Estimated by a model fitted to DFT

Compound  Theory  Remark  Work of separation [J/m²]
cubic NiMnSb(100) deposited on cubic Ca(100)  ML-estimated r2SCAN+rVV10  -  2.35
face-centered cubic Au(100) deposited on monoclinic As2Te3(100)  ML-estimated r2SCAN+rVV10  this method failed a lab check: work of separation  0.73
hexagonal Nb4AlC3(0001) deposited on hexagonal Tm(0001)  ML-estimated r2SCAN+rVV10  -  3.48
tetragonal CuBSe2(101) deposited on tetragonal AuI(001)  ML-estimated r2SCAN+rVV10  -  0.28
R-3m Pt3Te4(0001) on Pm-3m ScAl3(111)  ML-estimated r2SCAN+rVV10  -  1.08
Pm-3n Nb3Te(111) on Pm-3m HoMg(100)  ML-estimated r2SCAN+rVV10  -  2.91
cubic PbF2(110) deposited on cuprite Cu2O(111)  ML-estimated r2SCAN+rVV10  -  0.76
hexagonal Tm(10-10) deposited on TiO2(112) (I41/amd)  ML-estimated r2SCAN+rVV10  this method failed a lab check: work of separation  3.11